WLu2Pr2Tb2BaO13 (P-1) was studied in ML-r2SCAN shifted to the HSE06 gap, where its Abbe number equals 31.6.

Within ML-r2SCAN shifted to the HSE06 gap, Bi2SrF8 (C2/m) is found to have a Abbe number of 43.1.

KB3H8 (Pmmn) was studied in ML-r2SCAN+rVV10 shifted to the HSE06 gap, where its Abbe number equals 48.1.

C4H2Cl2N4O2 (C2/c) was studied in ML-r2SCAN+rVV10 shifted to the HSE06 gap, where its Abbe number equals 14.2.

SrNaSbCl6 (P312) was studied in ML-r2SCAN shifted to the HSE06 gap+SOC, where its Abbe number equals 13.9.

Within an ML model of an independent-particle absorption spectrum (r2SCAN, shifted to HSE06's gap), Er7IrI4Br8 (R-3) is found to have a Abbe number of 8.1.

Within ML-r2SCAN+rVV10 shifted to the HSE06 gap, C13H10CuN2O6 (P-1) is found to have a Abbe number of 27.5.

Within ML-r2SCAN shifted to the HSE06 gap+SOC, BaBi2ZrO6 (R3) is found to have a Abbe number of 14.1.

Within ML-r2SCAN shifted to the HSE06 gap, Zr4(C2O4)(AsO4)2 (P21/c) is found to have a Abbe number of 18.7.

Within ML-r2SCAN shifted to the HSE06 gap, Ta4Ba4Po3SeO20F4 (C2/c) is found to have a Abbe number of 26.4.

Within ML-r2SCAN+rVV10 shifted to the HSE06 gap, Sc2TeSe2 (P-3m1) is found to have a Abbe number of 6.8.

Co2SbAsO8 (I-4m2) was studied in ML-r2SCAN+U shifted to the HSE06 gap, where its Abbe number equals 8.8.